Surrogate-model predictions

At the ML-predicted r²SCAN+rVV10 level, the HfSiS (001) [P4/nmm]/RbCaF$_3$ (110) [Pm-3m] interface (remark: this method failed a lab check: work of separation) shows a work of separation of 0.62 J/m².

At the ML-predicted r²SCAN+rVV10 level, the PbF$_2$ (111) [Fm-3m]/BaCu$_2$Se$_2$ (101) [Pnma] interface shows a work of separation of 0.88 J/m².

According to ML-predicted r²SCAN+rVV10, the Cr$_5$B$_3$ (112) [I4/mcm]/Y$_3$TaO$_7$ (110) [C222$_1$] interface (remark: this method failed a lab check: work of separation) has a work of separation of 2.85 J/m².

At the ML-predicted r²SCAN+rVV10 level, the SnSe$_2$ (0001) [P-3m1]/BaO$_2$H$_2$ (001) [P2$_1$/c] interface shows a work of separation of 0.38 J/m².